Rough figures, taken from calculations and perturbed at random.

For the Si$_{B}$-N$_{B}$ associate in h-BN (remark: the host may rearrange around N_B–Si_B(0)), the transition level above valence band (+1/0) expected from approximate PBE0 is 2.80 eV.
For reference, the approximate DFT (r2SCAN) migration barrier (along [0 0 1]) for Pd$_{i}$ migration in SiO$_{2}$ (No. 154, α-quartz, q=+1, unpaired electrons: 1) is about 0.75 eV.
For the segregation energy at the deepest site for platinum containing dissolved nitrogen at 800 kelvin, the approximate DFT (r2SCAN) value is -1.11 eV.
For reference, the approximate hybrid DFT (HSE06) binding energy (positive if they attract) (between neutral defects) for the Ta$_{Zr}$-La$_{Zr}$ associate in monoclinic ZrO$_{2}$ is about 4.22 eV.
For the conduction offset (film less substrate) of a SiO$_{2}$ (100) [I$\bar{4}$2d]/GeTe (11$\bar{2}$0) [R3m] heterostructure, approximate r2SCAN+rVV10 with HSE06 band edges yields about 2.28 eV.
Note on migration of the Ge$_{Si}$–V$_{Si}$ pair in SiC (No. 186, 4H, q=0, unpaired electrons: 2): migration barrier (at least along [2 1 0]) with approximate hybrid DFT (HSE06) is about 4.90 eV.
What does approximate hybrid DFT (HSE06) give for the metastable transition level above valence band (+1/0) of the V$_{Si}$-V$_{O}$ associate in α-quartz SiO$_{2}$ (No. 154)? 1.38 eV.
The approximate DFT (r2SCAN) prediction for the segregation energy (from the interior of Si) of F as an interstitial at the interface of Si0.75Ge0.25 on Si(110) (0.6×10¹⁴ per cm²) (remark: the alloy is an ordered stand-in) is about 0.05 eV.
Note that the approximate hybrid DFT (HSE06) binding energy (positive if they attract) (Fermi level at the valence band's top) for the V$_{Si}$-P$_{Si}$ associate in zinc-blende SiGe (ordered alloy) (remark: P_Si–v_Si(+1) can rearrange into a lower defect; P_Si–v_Si can rearrange into a lower defect; P_Si(+1) can rearrange into a lower defect) is 0.19 eV.
The approximate hybrid DFT (HSE06) value of the binding energy (positive if they attract) (N_O(+4) + Na_Mg(0) → N_O–Na_Mg(+4)) for the Na$_{Mg}$-N$_{O}$ associate in MgO (remark: N_O–Na_Mg(+4) may not be converged; N_O(+4) may not be converged) is 2.09 eV.
The short answer is that the approximate hybrid DFT (HSE06) binding energy (positive if they attract) (between neutral defects) for the O$_{N}$-O$_{N}$ associate in AlN is about 1.1 eV.
In approximate hybrid DFT (HSE06), the segregation energy (from the interior of Si0.5Ge0.5) associated with Bi replacing Ge or Si at the interface between Si$_{0.5}$Ge$_{0.5}$ and the Si(001) substrate (1.69 x 10^14 cm^-2) (remark: the alloy is an ordered stand-in) is -0.03 eV.
Our approximate hybrid DFT (HSE06) estimate of the binding energy (positive if they attract) (between neutral defects) for the O$_{i}$-Ge$_{Al}$ associate in alpha-Al$_{2}$O$_{3}$ is about 2.24 eV.
